Machine-learning estimates, not calculations

estimated DFT-HSE06 run on o-hafnium oxide (Pca2_1, no. 29), complex of a vanadium interstitial and a sodium interstitial finished: binding energy of the complex for Na_i^{+1} + vanadium_i^{-1} → (Na_i-vanadium_i)^{0} (positive = bound) = 0.47 eV